Estimates for ideal, clean interfaces

Crystal, Theory, Work of separation [J/m²]
Pm-3m TlBr(110) on P-3m1 BaMg2P2(0001), ML-r2SCAN+rVV10, 0.64